Estimated by a model fitted to DFT

{"formula": "4H-SiC", "case": "Ag on C's site next to interstitial O", "xc": "ML-estimated HSE06", "remark": "shallow levels aren't counted", "+2/+1 transition level relative to the CBM (downward) [eV]": 2.92}